A fitted model's guesses for possibly hypothetical materials

Compound; Functional; Remark; Formation energy per atom [eV/atom]
amorphous tungsten-tantalum-boron (60 at.% W, 7 at.% Ta and 33 at.% B); ML-DFT-r2SCAN; a learned potential made the glass; 0.04
amorphous iron-nickel-germanium (71 at.% Fe, 4 at.% Ni and 25 at.% Ge); ML-DFT-r2SCAN; a learned potential made the glass; 0.03
amorphous Si:H (54 at.% Si and 46 at.% H, mass density 2.170 g cm⁻³); ML-r²SCAN+rVV10; a learned potential made the glass; 0.23
amorphous cobalt-zirconium-magnesium (62 at.% Co, 27 at.% Zr and 11 at.% Mg); ML-DFT-r2SCAN; a learned potential made the glass; -0.02
amorphous cobalt-molybdenum-zirconium-boron (62 at.% Co, 8 at.% Mo, 7 at.% Zr and 23 at.% B); ML-DFT-r2SCAN; a learned potential made the glass; -0.03
amorphous iron-cobalt-zirconium-boron (59 at.% Fe, 12 at.% Co, 4 at.% Zr and 25 at.% B); ML-DFT-r2SCAN; a learned potential made the glass; -0.03
amorphous Zn62Sr34Hf4 oxynitride with 47% N; ML-r²SCAN+rVV10; a learned potential made the glass; -1.46
amorphous Hf₂₈.₅Si₁₀O₃₀.₈N₃₀.₈; ML-r²SCAN+rVV10; a learned potential made the glass; -2.50
amorphous Zr64Si21Lu15 oxide; ML-r²SCAN+rVV10; a learned potential made the glass; -3.52
amorphous Mo78H11Si11 at 2.137 g/cm³; ML-r²SCAN+rVV10; a learned potential made the glass; 0.25
amorphous copper-titanium-silicon-hydrogen (60 at.% Cu, 15 at.% Ti, 15 at.% Si and 10 at.% H, mass density 2.018 g cm⁻³); ML-r²SCAN+rVV10; a learned potential made the glass; -0.01
amorphous Hf₂₄.₅Si₁₀.₄W₂.₂O₃₅.₂N₂₇.₆; ML-r²SCAN+rVV10; a learned potential made the glass; -2.51
amorphous Ge₃₁.₆Bi₂O₆₆.₃; ML-r²SCAN+rVV10; a learned potential made the glass; -1.69
amorphous Si₂₀.₅Ti₈.₈Ca₆O₆₄.₇; ML-r²SCAN+rVV10; a learned potential made the glass; -3.13
amorphous tin-tellurium-selenium (10 at.% Sn, 73 at.% Te and 17 at.% Se); ML-r²SCAN+rVV10; a learned potential made the glass; 0.04
amorphous niobium-arsenic-selenium (13 at.% Nb, 6 at.% As and 81 at.% Se); ML-r²SCAN+rVV10; a learned potential made the glass; -0.19